Surrogate-model predictions

Within surrogate r²SCAN+rVV10, the MnIr(101) (P4/mmm)/CaCd$_2$Sb$_2$(0001) (P$\bar{3}$m1) interface (remark: this method failed a lab check: work of separation) is found to have a work of separation of 1.9 J/m².
the BaNbO$_3$(110) (Pm$\bar{3}$m)/SrSnO$_3$(001) (Pnma) interface was studied in surrogate r²SCAN+rVV10 (remark: this method failed a lab check: work of separation), where its work of separation equals 3.3 J/m².
the HfSi$_2$(021) (Cmcm)/MnSb(10$\bar{1}$0) (P6$_3$/mmc) interface was studied in surrogate r²SCAN+rVV10, where its work of separation equals 1.7 J/m².
the Nb$_3$Se$_4$(10$\bar{1}$0) (P6$_3$/m)/TaSb$_2$(001) (C2/m) interface was studied in surrogate r²SCAN+rVV10, where its work of separation equals 1.7 J/m².
the TaN(10$\bar{1}$0) (P$\bar{6}$m2)/NiB(111) (Cmcm) interface was studied in surrogate r²SCAN+rVV10, where its work of separation equals 1.6 J/m².
Fm-3m TaC(100) on P-6m2 MoP(10-11) was studied in surrogate r²SCAN+rVV10, where its work of separation equals 3 J/m².
Within surrogate r²SCAN+rVV10, the FeAl$_6$(001) (Cmcm)/Nb(100) (Im$\bar{3}$m) interface is found to have a work of separation of 4 J/m².
Cmcm ZrSi2(010) on P63/mmc Tc(0001) was studied in surrogate r²SCAN+rVV10, where its work of separation equals 4.9 J/m².
Within surrogate r²SCAN+rVV10, the Ba$_3$Nb$_2$O$_8$(01$\bar{1}$2) (R$\bar{3}$m)/ZrO$_2$(110) (Fm$\bar{3}$m) interface is found to have a work of separation of 1.1 J/m².
the Hf$_3$Si$_2$(110) (P4/mbm)/MnSb(10$\bar{1}$0) (P6$_3$/mmc) interface was studied in surrogate r²SCAN+rVV10, where its work of separation equals 2.9 J/m².
Within surrogate r²SCAN+rVV10, a Sb(0001) coating on RhSi(001) (remark: this method has passed no lab check, and failed one on pairs that react) is found to have a work of separation of 1.2 J/m².
the Nb$_3$B$_4$(001) (Immm)/Te$_4$O$_9$(0001) (R$\bar{3}$) interface was studied in surrogate r²SCAN+rVV10 (remark: this method failed a lab check: work of separation), where its work of separation equals 3.1 J/m².
Within surrogate r²SCAN+rVV10, the Ga$_4$GeO$_8$(001) (C2/m)/AgAlTe$_2$(110) (I$\bar{4}$2d) interface is found to have a work of separation of 0.9 J/m².
Within surrogate r²SCAN+rVV10, the SrAg$_5$(0001) (P6/mmm)/NbGa$_3$(101) (I4/mmm) interface is found to have a work of separation of 2.2 J/m².
Immm Nb3B4(001) on Fm-3m NiSi2(111) was studied in surrogate r²SCAN+rVV10, where its work of separation equals 4 J/m².
P63/mmc Zr(0001) on P63/mmc PtSn(10-11) was studied in surrogate r²SCAN+rVV10, where its work of separation equals 3.7 J/m².
Within surrogate r²SCAN+rVV10, Cmcm Hf3AlN(001) on R-3m NaTmS2(0001) (remark: this method failed a lab check: work of separation) is found to have a work of separation of 1.3 J/m².
a Cu(001) coating on B-terminated MgB$_2$(0001) was studied in surrogate r²SCAN+rVV10 (remark: this method has passed no lab check, and failed one on pairs that react), where its work of separation equals 4.2 J/m².
Within surrogate r²SCAN+rVV10, a Mg(0001) coating on ZrSi$_2$(001) (remark: this method has passed no lab check, and failed one on pairs that react) is found to have a work of separation of 1.9 J/m².
Pnma CaSnO3(010) on Pnma SrHfO3(101) was studied in surrogate r²SCAN+rVV10, where its work of separation equals 3.2 J/m².
Within surrogate r²SCAN+rVV10, Fm-3m BaF2(111) on F-43m AlP(110) is found to have a work of separation of 1.1 J/m².
Within surrogate r²SCAN+rVV10, Im-3m Mo(110) on F-43m BAs(110) (remark: this method failed a lab check: work of separation) is found to have a work of separation of 3.2 J/m².
the Li(100) (Im$\bar{3}$m)/RuAl$_2$(001) (Fddd) interface was studied in surrogate r²SCAN+rVV10 (remark: this method failed a lab check: work of separation), where its work of separation equals 1.7 J/m².
the Si$_3$Ge(210) (P$\bar{4}$m2) [diamond structure (310)]/CsICl$_2$(12$\bar{3}$2) (R$\bar{3}$m) interface was studied in surrogate r²SCAN+rVV10, where its work of separation equals 0.8 J/m².
the YMg(100) (Pm$\bar{3}$m)/BaNb$_4$O$_6$(001) (P4/mmm) interface was studied in surrogate r²SCAN+rVV10, where its work of separation equals 2.3 J/m².
Within surrogate r²SCAN+rVV10, the ZrRu(100) (Pm$\bar{3}$m)/CuRhO$_2$(10$\bar{1}$4) (R$\bar{3}$m) interface (remark: this method failed a lab check: work of separation) is found to have a work of separation of 4.5 J/m².
the ScB$_{12}$(111) (Fm$\bar{3}$m)/LaNi$_2$(111) (Fd$\bar{3}$m) interface was studied in surrogate r²SCAN+rVV10, where its work of separation equals 4.5 J/m².
Within surrogate r²SCAN+rVV10, the TbHg(111) (Pm$\bar{3}$m)/C(0001) (P6$_3$/mmc) interface is found to have a work of separation of 0.9 J/m².
the Nb$_3$Sn(110) (Pm$\bar{3}$n)/MgSc$_2$S$_4$(110) (Fd$\bar{3}$m) interface was studied in surrogate r²SCAN+rVV10 (remark: this method failed a lab check: work of separation), where its work of separation equals 2.2 J/m².
Fm-3m PtSn2(110) on Pm-3m CoGa(110) was studied in surrogate r²SCAN+rVV10, where its work of separation equals 2 J/m².
Within surrogate r²SCAN+rVV10, the Y$_6$WO$_{12}$(01$\bar{1}$2) (R$\bar{3}$)/Ca$_3$GeO(121) (Imma) interface is found to have a work of separation of 1.4 J/m².
P6/mmm TaB2(10-12) on Cmcm NbB(010) was studied in surrogate r²SCAN+rVV10, where its work of separation equals 5.8 J/m².